Machine-learning estimates for real and hypothetical materials (not first-principles results)

[ML-r²SCAN+rVV10] rhombohedral Rb3Au3As2 (rubidium gold arsenide) (space group R-3m, #166): hole mass = 0.8 m_e
[ML-r²SCAN+rVV10] orthorhombic ScC4N2H4Cl2 (space group Imma, #74): hole mass = 3 m_e
[ML-DFT (r2SCAN)] tetragonal Mg2Fe2OTe3 (space group P-4m2, #115): hole mass = 1.9 m_e
[ML-r²SCAN+rVV10] monoclinic B4H19C8NO7 (space group P21, #4): hole mass = 11 m_e
[ML-DFT (r2SCAN)] monoclinic In2H2AuBr3O3 (space group P21/m, #11): hole mass = 1.7 m_e
[ML-DFT (r2SCAN)] orthorhombic zinc nitrate (Zn(NO3)2) (space group Pmn21, #31): hole mass = 5 m_e
[ML-r²SCAN+rVV10] Y2ZrGeTe6 (space group P-1): hole mass = 0.5 m_e
[ML-r²SCAN+rVV10] rhombohedral K3In3SnS8 (potassium indium tin sulfide) (space group R-3m, #166): hole mass = 1.3 m_e
[ML-DFT (r2SCAN)] Li3InF6 (space group P21/c): hole mass = 10 m_e
[ML-r²SCAN+U+rVV10] monoclinic NaMnBr4 (sodium manganese bromide) (space group C2/c, #15): hole mass = 3 m_e
[ML-r²SCAN+rVV10] rhombohedral Ca7Cr16PbSe32 (calcium chromium lead selenide) (space group R-3, #148): hole mass = 4 m_e
[ML-r²SCAN+rVV10, averaged at 300 K] tetragonal Cd2TeS (space group P-4m2, #115): mean hole mass = 0.6 mₑ
[ML-r²SCAN+U+rVV10] triclinic C10H26Co3In4O20As4 (space group P-1, #2): hole mass = 22 m_e
[ML-r²SCAN+rVV10] BeS (space group P-3m1): hole mass = 1.0 m_e
[ML-DFT (r2SCAN)] orthorhombic LiNiSbO4 (space group Pnma, #62): hole mass = 5 m_e
[ML-DFT (r2SCAN)] triclinic KNa2CuAgAuAs2 (space group P-1, #2): hole mass = 0.5 m_e
[ML-DFT (r2SCAN)] La2SmAgO5 (space group P4bm): hole mass = 1.6 m_e
[ML-DFT (r2SCAN)] tetragonal Ce2YPaO8 (cerium yttrium protactinium oxide) (space group I-4m2, #119): hole mass = 1.7 m_e
[ML-r²SCAN+rVV10] monoclinic Ca2MnSO5 (space group P21/c, #14): hole mass = 10 m_e
[ML-DFT (r2SCAN)] SrAgIrF6 (space group P-1): hole mass = 11 m_e
[ML-r²SCAN+U+rVV10] monoclinic MnSn2(BO3)2 (space group C2/m, #12): hole mass = 2.6 m_e
[ML-r²SCAN+rVV10] monoclinic C11H8N2S (space group P21, #4): hole mass = 7 m_e
[ML-DFT (r2SCAN)] tetragonal HoAgSe2 (holmium silver selenide) (space group I41md, #109): hole mass = 0.5 m_e
[ML-DFT (r2SCAN)] RbNaGeF6 (space group P312): hole mass = 40 m_e
[ML-r²SCAN+rVV10] C11H10Br2N4 (space group C2/c): hole mass = 6 m_e
[ML-r²SCAN+rVV10] orthorhombic Rb2MnPdO2 (rubidium manganese palladium oxide) (space group Pnnm, #58): hole mass = 4 m_e
[ML-r²SCAN+rVV10] triclinic Ag2HgSnSe2S2 (space group P1, #1): hole mass = 0.8 m_e
[ML-r²SCAN+rVV10] monoclinic cesium monoantimonide (CsSb) (space group P21/c, #14): hole mass = 1.7 m_e
[ML-DFT (r2SCAN)] tetragonal LiBa2InO4 (lithium barium indium oxide) (space group I-4, #82): hole mass = 2.7 m_e
[ML-DFT (r2SCAN)] orthorhombic BaPbGa4O8 (barium lead gallium oxide) (space group Imm2, #44): hole mass = 5 m_e
[ML-r²SCAN+U] tetragonal Sr3Cu2O4I2 (space group I4/mmm, #139): hole mass = 0.5 m_e
[ML-r²SCAN+rVV10] monoclinic LiK2InCl6 (lithium potassium indium chloride) (space group C2/c, #15): hole mass = 4 m_e